A fitted model's guesses:

Calculations on Mg$_{2}$Sn$_{2}$Sb$_{3}$As (space group C2/m, No. 12) with ML-r2SCAN yield an electronic permittivity by r2SCAN of 12.7.
With ML-r2SCAN, we obtain for Ag2SeS3 (space group Cc) a formation energy of -0.01 eV per atom.
With ML-r2SCAN, we obtain for amorphous Fe42B36Ni18Hf4 (remark: a learned potential made the glass) a formation energy of -0.10 eV/atom.
Calculations on 2L-OsS$_{2}$ with ML-r²SCAN+rVV10 (remark: this method failed a lab check) yield a work of separation of 0.448 J/m².
With ML-r2SCAN, we obtain for Ra$_{4}$RuPtF$_{16}$ (space group P31m, No. 157) an electron effective mass of 33 electron masses.
Calculations on a neutral Pt vacancy in PtTi2 (space group P4/mmm) (Pt-rich) with ML-r2SCAN yield a formation energy of 3.07 eV.
Calculations on a Pd(110) contact to TiS$_{3}$ monolayer with ML-r²SCAN+rVV10 with HSE06 band edges (remark: this method failed a lab check) yield an electron barrier of 0.35 eV.
With ML-r²SCAN+rVV10 with HSE06 band edges, we obtain for Im-3m Fe(110) on Immm Sr2PdO3(001) (remark: this method failed a lab check) an electron barrier of 0.59 eV.
Calculations on PdAu4SbAl2 (space group R-3m) with ML-r2SCAN yield a bulk modulus of 120 GPa.
With ML-r²SCAN+rVV10, we obtain for Ca$_{3}$BiN(100)/SiC$_{2}$N$_{4}$(111) (remark: this method failed a lab check) a work of separation of 1.75 J/m².
With ML-HSE06, we obtain for C8H20F6N4O6PRh2 (space group P-1) a predicted band gap of 2.37 eV.
With ML-r2SCAN, we obtain for non-crystalline Si$_{0.66}$Al$_{0.24}$La$_{0.1}$O$_{1.308}$N$_{0.348}$ (remark: a learned potential made the glass) a static dielectric constant of 7.9.
Calculations on non-crystalline 78.7ZnO·9.3Ga$_{2}$O$_{3}$·7.7HfO$_{2}$·4.4SnO$_{2}$ with ML-r²SCAN+rVV10 (remark: a learned potential made the glass) yield a Young's modulus of 100 GPa.
Calculations on La$_{6}$BiPt$_{3}$RhS$_{5}$ (space group Pm, No. 6) with ML-r2SCAN yield a formation energy of -1.79 eV per atom.
Calculations on the (100) As$_{2}$TeSe$_{2}$ surface (space group C2/m, No. 12) with an ML model of the study of adsorption in HSE06+D4 (starting from r²SCAN+rVV10's structures) yield an adsorption energy of H by HSE06+D4 of 1.05 eV.
Calculations on a barium-on-silver antisite in BaAgBiSe$_{3}$ (space group P2$_{1}$/m, No. 11) with ML-HSE06 (remark: further charges may be stable) yield a transition level above valence band (+1/0) of 1.54 eV.
Calculations on amorphous SiO$_{2}$/HfO$_{2}$ with a mixed-oxide dipole layer (75% Ce, 25% In) with ML-r2SCAN (remark: a learned potential made the glass; this method failed a lab check; the HfO2 is largely crystalline) yield a threshold shift of -0.422 V.
Calculations on non-crystalline C$_{88}$H$_{12}$ (2.547 g/cc) with ML-r²SCAN+rVV10 (remark: a learned potential made the glass) yield a formation energy of 0.51 eV/atom.
Calculations on the Ni(001)–SrO(110) (rock salt structure) interface with ML-r²SCAN+rVV10 with HSE06 band edges yield an electron barrier of 1.73 eV.
Calculations on Ta2Co3Ir3 (space group Pmmm) with ML-r2SCAN yield a predicted band gap of 0.00 eV.
Calculations on I4/mmm In(110) on Fm-3m BaSe(100) with ML-r²SCAN+rVV10 (remark: this method failed a lab check) yield a work of separation of 0.51 J/m².
With ML-r2SCAN, we obtain for largely disordered Sc$_{3}$Os in contact with Al$_{2}$O$_{3}$, with 4.5 O/nm² at the interface (remark: a learned potential made the glass) a unrelaxed work of separation of 3.73 J/m².
Calculations on the interface of AlAs$_{1-x}$Sb$_{x}$ (x = 0.4375) with In$_{x}$Al$_{1-x}$P (x = 0.8125) on InP(001) with ML-HSE06 + SOC (remark: this method failed a lab check) yield a hole barrier from the first layer into the second of 0.45 eV.
With ML-r²SCAN with hybrid band edges, we obtain for the Si/Pr$_{0.6}$Zn$_{0.4}$O$_{0.79}$N$_{0.34}$ interface (remark: a learned potential made the glass; this method failed a lab check; 4f levels left out) an electron barrier of 0.62 eV.